Rough figures, taken from calculations and perturbed at random.

Note on an orthorhombic TaB (111)/orthorhombic ScGe2 (001) junction: interface separation energy with approximate r2SCAN+rVV10 is 2.93 J m-2.
Here the interface separation energy for P4/mmm SrNb4O6(001) on F-43m CdS(100) (remark: this method failed a lab check: work of separation) is given by approximate r2SCAN+rVV10 as about 1.3 J m-2.
Note that the approximate r2SCAN+rVV10 separation work for two-layer Mg3Si2O5(OH)4 (bulk space group 185) is about 0.39 J m-2.
In the approximate r2SCAN+rVV10 description of I-42d CdSnAs2(100) on I4/m Ga2Te5(121), the interface separation energy is 0.6 J m-2.
What does approximate r2SCAN+rVV10 give for the work of interfacial separation per unit area of the interface between Ag (001) and Sr-terminated SrZrO3 (010) (remark: this method failed a lab check: a work of adhesion's change between two substrates)? about 0.83 J m-2.
